# Surrogate-model predictions for possibly hypothetical materials

Calculations on a ScNi<sub>2</sub> contact to 4H-SiC (000-1) with ML-r2SCAN with HSE06 band edges (remark: this method failed a lab check) yield a Schottky barrier Φ<sub>n</sub> of 1.2 eV.
With ML-DFT-r2SCAN, we obtain for the Co8 Ta1 (112) surface (space group I4/mmm) a DFT-r2SCAN adsorption energy of atomic hydrogen of -0.8 eV.
Calculations on 1L-GaS on a Ta (110) electrode with ML-r2SCAN+rVV10 with HSE06 band edges (remark: this method failed a lab check) yield a Schottky barrier Φ<sub>n</sub> of 1.6 eV.
With ML-r2SCAN+rVV10, we obtain for Tl (0001) deposited on PtCoO<sub>2</sub> (01−12) (remark: this method failed a lab check) a work of separation (WoS) of 1.4 J m-2.
With ML-r2SCAN+D4, we obtain for Al7 Sb4 Sc1 Te6 (space group P-1) a bulk modulus of 33 GPa.
Calculations on MgZnMn4S8 (space group F-43m) with ML-DFT-r2SCAN yield a bulk modulus of 77 GPa.
Calculations on glassy hafnium aluminum lanthanum oxynitride (Al/(Hf+Al+La) = 0.36, La/(Hf+Al+La) = 0.26, N/(N+O) = 0.5) with ML-r2SCAN with HSE06's shift (remark: a learned potential made the glass; this method failed a lab check) yield a predicted Tauc bandgap E<sub>g</sub> of 3.5 eV.
Calculations on a P monovacancy (V<sub>P</sub>) in Ga1 P3 Sr3 (space group Cmce) with ML-DD-RSH-CAM (remark: further charges may be stable) yield a transition level ε(0/-) measured from the VBM of 1.7 eV.
With ML-DFT-r2SCAN, we obtain for AuNi on amorphous HfSiO4 (remark: a learned potential made the glass) an unrelaxed work of separation of 0.4 J m-2.
With ML-r2SCANh, we obtain for Ge1 O16 Si1 Sn3 Ti3 (space group P1) an ion-clamped dielectric constant of 4.4.
Calculations on GaAsO<sub>4</sub> (gallium arsenate) (space group P2/c) with ML-DFT-r2SCAN (remark: without LO-TO splitting) yield an ω<sub>max</sub>(Γ) of 840 cm⁻¹.
Calculations on Bi2 Ni2 S5 (space group P-1) with ML-r2SCAN+U (remark: without LO-TO splitting) yield an ω<sub>max</sub>(Γ) of 332 cm⁻¹.